Surrogate-model predictions

Task: estimate the ML-HSE06 result for the Na_i defect in the first coordination shell of Be substituting for Ga in zinc-blende GaAs in F-43m.
Answer: complex binding energy with E_F at the conduction band's bottom 0.34 eV

Task: estimate the surrogate DFT-HSE06 result for a pair made of a Hf-for-In substitution and interstitial vanadium in bixbyite diindium trioxide.
Answer: binding energy (positive if they attract) (Hf_In(+1) + vanadium_i(+2) → Hf_In–vanadium_i(+3)) -0.76 eV

Q: What does estimated HSE06 give for a single Li interstitial adjacent to Be at a site normally held by Zr in monoclinic ZrO2 in P21/c?
A: The neutral complex dissociation energy is 4.98 eV.

Q: What does ML-predicted HSE06 give for substitutional Re on the Ga site directly beside one Li atom in place of a host Ga atom in β-Ga2O3?
A: The binding energy (attraction positive) for Li_Ga(-1) + Re_Ga(+3) → Li_Ga–Re_Ga(+2) is 2.41 eV.

Task: estimate the estimated HSE06 result for substitutional manganese on the hafnium sublattice next to a Na_Hf substitution in monoclinic HfO2 in P21/c.
Answer: binding energy (positive if they attract) (Mn_Hf(-1) + Na_Hf(-3) → Mn_Hf–Na_Hf(-4)) -0.29 eV

Q: What does ML-HSE06 give for one Au atom in place of a host C atom immediately neighbouring the S-on-C substitution in C in Fd-3m?
A: The energy lowering upon pairing, Au_C(-2) + S_C(0) → Au_C–S_C(-2) is 4.41 eV.

Task: estimate the surrogate HSE06 result for an empty Si lattice site with Y at a site normally held by Si as its nearest neighbour in alpha-quartz SiO2 in P3221.
Answer: association energy for Y_Si(-1) + v_Si(-2) → Y_Si–v_Si(-3) 0.98 eV

Q: What does ML-predicted HSE06 give for the Se_O-Ti_Hf pair in HfZrO4 in Pc (an ordered alloy)?
A: The binding energy of the complex formed via Se_O(0) + Ti_Hf(-1) → Se_O–Ti_Hf(-1) is 0.6 eV.

Q: What does surrogate HSE06 give for Li at a Ga site paired with a P atom occupying a Ga site in crystalline InGaZnO4, with Ga and Zn ordered in rows?
A: The Fermi-level-dependent binding energy at mid-gap is 1.77 eV.

Q: What does ML-HSE06 give for the first-neighbour pair formed by Sc substituting for Al and Re substituting for Al in α-Al2O3?
A: The fixed-charge binding energy (q = +3) is 0.1 eV.

Task: estimate the ML-HSE06 result for the 1NN complex of a single Li atom replacing La with the Zr_La substitutional defect in hexagonal La2O3 in P-3m1.
Answer: binding energy (positive if they attract) (between neutral defects) 3.83 eV

Q: What does ML-HSE06 give for a complex of one Cr atom in an interstitial position and substitutional P on the Si site at nearest-neighbour separation in β-SiC?
A: The charge-neutral pair binding energy is 0.33 eV.

Q: What does surrogate HSE06 give for K on In's site next to Si on In's site in zinc-blende InP in F-43m?
A: The binding energy (positive if they attract) (K_In(-1) + Si_In(+1) → K_In–Si_In(0)) is 0.81 eV.

Task: estimate the surrogate HSE06 result for O at an interstitial site adjacent to Ag on the Si sublattice in silicon.
Answer: binding energy evaluated at the conduction band's bottom 0.48 eV

Q: What does ML-HSE06 give for the Si-on-Se substitution paired with the V_W defect at nearest-neighbour distance in bulk 2H-WSe2?
A: The binding energy (positive if they attract) (Si_Se(0) + v_W(-1) → Si_Se–v_W(-1)) is 1.68 eV.

Task: estimate the ML-predicted HSE06 result for a cobalt interstitial paired with a Li_i interstitial in wurtzite ZnO.
Answer: complex binding energy, Co_i(+1) + Li_i(+1) → Co_i–Li_i(+2) -0.4 eV

Task: estimate the surrogate HSE06 result for Al on the Ge site paired with As replacing a Si atom in zinc-blende SiGe in F-43m (an ordered alloy).
Answer: binding energy with pair and constituents neutral 1.77 eV

Q: What does estimated HSE06 give for the Hf-on-Ge substitution directly beside La substituting for Ge in alpha-quartz GeO2?
A: The complex binding energy with E_F at the host's own trapped hole's level is 0.38 eV.

Task: estimate the ML-predicted HSE06 result for the first-neighbour pair formed by a single Mg atom replacing Ti and La occupying one Ti site in rutile TiO2 in P42/mnm.
Answer: binding energy (positive if they attract) (between neutral defects) 0.64 eV

Task: estimate the estimated HSE06 result for a complex of substitutional Mn on the Mg sublattice and an Y atom occupying a Mg site in rock-salt MgO.
Answer: binding energy (positive if they attract) (Mn_Mg(+1) + Y_Mg(+1) → Mn_Mg–Y_Mg(+2)) -0.27 eV

Q: What does ML-estimated HSE06 give for the Li_In-Te_As pair in In0.5Ga0.5As, with In and Ga in alternate (001) planes (the real alloy is mostly random)?
A: The charge-conserving binding energy for Li_In(-2) + Te_As(+1) → Li_In–Te_As(-1) is 0.9 eV.

Task: estimate the surrogate HSE06 result for Ti on the Al sublattice directly beside one In atom in place of a host Al atom in wurtzite AlN.
Answer: fixed-charge binding energy (q = 0) 0.03 eV

Q: What does ML-predicted HSE06 give for the nearest-neighbour pair of one Li atom in an interstitial position and Ag occupying one Ga site in hexagonal GaN?
A: The complex binding energy for total charge 0 is 0.88 eV.

Task: estimate the ML-HSE06 result for Ga on Ge's site next to interstitial K in alpha-Ge.
Answer: fixed-charge binding energy for Ga_Ge(-1) + K_i(+1) → Ga_Ge–K_i(0) 0.42 eV

Task: estimate the ML-predicted HSE06 result for the C_N substitutional defect adjacent to substitutional Mg on the Si site in beta-Si3N4.
Answer: binding energy of the pair in charge state -2 -0.33 eV

Task: estimate the ML-HSE06 result for the 1NN complex of P occupying one Mo site with the Se_S substitutional defect in molybdenite (MoS2) in P63/mmc.
Answer: pair binding energy at total charge 0 0.01 eV